# Learned estimates of DFT results for possibly hypothetical materials

Compound	Space group	Theory	Result
monoclinic Sc3LuYLa3O12	No. 12	ML-HSE06, on the structure from r2SCANh	electronic contribution to the relative permittivity at the HSE06 level 4.14
Li2CeCl6	R-3	ML-r2SCAN and r2SCAN+rVV10	ε∞ 3.37
Y2Fe2TeMoO12	F222	ML-HSE06	ε∞ 4.18
orthorhombic Ti4BiAgBa2O12	No. 38	ML-r2SCANh	ε∞ 5.16
Mg2Si3O8	C2/m	ML-r²SCAN	r2SCAN high-frequency relative permittivity 2.92
monoclinic W3MoBi17SO40	No. 14	ML-r²SCAN	r2SCAN high-frequency relative permittivity 5.94
TaNbSi2N6	Cm	ML-r²SCAN	ε∞ 7.09
monoclinic GdCdCl5	No. 15	ML-HSE06	ε∞ 3.33
triclinic Pb2Zn4Hf6Sr3S21	No. 2	ML-r²SCAN	r2SCAN high-frequency relative permittivity 6.81
cubic LaK2AtO6	No. 225	ML-r2SCANh	ε∞ 3.73
monoclinic KSbSeS	No. 11	ML-r²SCAN	r2SCAN high-frequency relative permittivity 6.73
monoclinic BiSCl (bismuth sulfochloride)	No. 12	ML-HSE06	ε∞ 6.17
trigonal ordered Mg0.5Zn0.5SiN2	No. 149	ML-r²SCAN	r2SCAN high-frequency relative permittivity 4.55
Y2RhSbO7	Imma	ML-r²SCAN	ε∞ 5.03
Co3(VO4)2	P21/c	ML-HSE06	ε∞ 4.49
Cd2SiSb2P2	P-1	ML-r²SCAN	r2SCAN high-frequency relative permittivity 13.7
monoclinic Rb6Si2O7	No. 14	ML-r²SCAN	ε∞ 2.52
CdPt4S5	I-4m2	ML-r²SCAN	r2SCAN high-frequency relative permittivity 11.2
Rb2NaScF6	R3	ML-HSE06	ε∞ 2.03
LiYTe2	R-3m	ML-r²SCAN	ε∞ 7.33
orthorhombic NiF5	No. 57	ML-HSE06	ε∞ 3.23
orthorhombic GeOCl2	No. 52	ML-HSE06	ε∞ 2.56
CaCoSi4O10	P21	ML-r2SCAN+U and HSE06	ε∞ 2.53
monoclinic V2CdO2F8	No. 12	ML-HSE06	ε∞ 2.39
tetragonal CdFrAs	No. 129	ML-r²SCAN	r2SCAN high-frequency relative permittivity 9.1
orthorhombic Cs3SCl	No. 62	ML-r²SCAN	ε∞ 3.03
monoclinic BaMo2O7 (barium dimolybdate)	No. 14	ML-r2SCANh	ε∞ 3.50
monoclinic BaTi2As4O14	No. 15	ML-HSE06	ε∞ 3.37
monoclinic Au2B2TeBr3	No. 5	ML-HSE06	ε∞ 5.47
tetragonal Mg4BeO5	No. 139	ML-HSE06	ε∞ 2.98
triclinic Np5Cs4Fr6F35	No. 2	ML-r²SCAN	ε∞ 2.40
monoclinic Co2PO4F	No. 15	ML-HSE06	ε∞ 2.99